Task: estimate the ML-r²SCAN+rVV10 result for amorphous Si0.55Y0.45O0.944N0.554 (remark: a learned potential made the glass).
Answer: Young's modulus 121 GPa

Task: estimate the ML-HSE06 result for O-site Cl in Ti3GeO8 [C222, No. 21] (remark: further charges may be stable).
Answer: transition level above valence band (+1/0) 3.79 eV